At the ML-HSE06 level, the (001) surface of CaSm2Se4 (Pnma) (from the bulk band edges) (remark: 4f levels left out) shows an ionization potential of 6.0 eV.
At the ML-r²SCAN+rVV10 level, Rb3PrSb2O6 (P-3m1, no. 164) shows a bulk modulus K of 45 GPa.
According to ML-HSE06, interstitial H (H_i) in Cu2WO4 (P-1, no. 2) (remark: further charges may be stable) has an acceptor ionization energy (0/-1) of 2.0 eV.
At the ML-r2SCAN level, a Hf5Sn3/GaAs (001) Schottky contact shows an interface energy E_int of 0.0 J/m^2.
According to ML-r2SCAN, Mg3ScNb3Pt15 (I4/mmm, no. 139) has a plasma energy ħω_p of 3.3 eV.
According to ML-r2SCAN, the (112) surface plane of Ba2MgGa3Sn4 (P-4m2, no. 115) has a vacuum work function of 3.6 eV.
At the ML-r2SCAN level, amorphous P58Si22Ta13Mg7 oxide (remark: a learned potential made the glass) shows a predicted electronic band gap taking tail states into account of 3.8 eV.
According to ML-r²SCAN+rVV10, C7H8AgN5O3 (P-1) has a CBM effective mass of 5 m0.
According to ML-r²SCAN with HSE06's shift, amorphous Si27Al7Sc3O51N12 (remark: a learned potential made the glass; this method failed a lab check) has a predicted optical gap E_opt from Tauc extrapolation of 5.3 eV.
According to ML-r²SCAN+rVV10 with HSE06 band edges, the Ta2Se/monolayer WS2 contact (remark: this method failed a lab check) has a Schottky barrier height for electrons of 0.2 eV.
According to ML-r2SCAN, Ta2Cr2C3 (R-3m) has a bulk resistivity at room temperature of 44 uOhm cm.
According to ML-r2SCAN, Hf4Zr3Ni8Bi4Sb4 (P21/c, no. 14) has a hole effective mass mh* of 0.9 m0.
According to ML-r²SCAN+rVV10, the interface between NiAl (110) and O-terminated delafossite-structured PdCoO2 (0001) (remark: this method failed a lab check) has a work of separation W_sep of 3.3 J/m^2.
At the ML-HSE06 level, the (01-12) surface plane of NaLi5MgTe4 (R3m, no. 160) (from the bulk band edges) shows an ionization potential of 5.1 eV.
At the ML-r2SCAN level, a dilute Ru solute in Rh (Fm-3m) shows a dissolution energy from the elemental solute of 0.1 eV.
At the ML-r²SCAN, quasi-harmonic to first order level, GePd3O6 (Cmmm, no. 65) shows an αV/3 at 300 K (r2SCAN) of 6 ppm/K.
According to ML-r²SCAN+U, the (110) surface plane of Sr2Cr4NiHIrO12 (Fm-3m, no. 225) has an ionization potential of 4.5 eV.
According to ML-r2SCAN, a V5Si3/CdS (000-1) Schottky contact has an interface energy E_int of 0.8 J/m^2.
According to ML-r²SCAN with HSE06 band edges, a native Be interstitial (Be_i) in BeHfO3 (Pnma, no. 62) (at the chemical potential limit most favorable to the defect) (remark: further charges may be stable) has an energy of defect formation with the Fermi level at the gap centre of -0.3 eV.
At the ML-r²SCAN+rVV10 level, the interface between TiAl (101) and wolframite-structured ZnWO4 (010) (remark: this method failed a lab check) shows a work of separation W_sep of 1.7 J/m^2.
According to ML-r²SCAN+rVV10 with HSE06 band edges, RbErS2 (10-14) (R-3m) covered by Cu2GeS3 (010) (Cc) (remark: 4f levels left out) has a valence band offset ΔEv (positive if lower in the substrate) of 1.0 eV.
At the ML-r²SCAN+rVV10 level, Fm-3m CrN(100) on Fm-3m HfO2(111) (remark: this method failed a lab check) shows a work of separation W_sep of 1.7 J/m^2.
At the ML-r²SCAN+rVV10 with HSE06 band edges level, AgInSe2 (110) (I-42d) covered by Cu2ZnGeTe4 (001) (I-4) shows a valence band offset ΔEv (positive if lower in the substrate) of 0.6 eV.
According to an ML model of a dielectric-dependent hybrid + SOC, BaHf0.5Ti0.5O3/SrZr0.25Hf0.75O3 on BaSnO3(001) (remark: this method failed a lab check) has a valence band offset ΔEv (positive if lower in the second layer) of 0.5 eV.